Machine-learning estimates, not calculations

Formula, Functional, Work per unit area to separate the interface into two free surfaces [J/m²]
Pm-3m ThTe(110) on Im-3m Nb(110), estimated r2SCAN+rVV10, 2.61
film of tetragonal BaNb₄O₆(100) on β-Mo₂N(001), estimated r2SCAN+rVV10, 4.68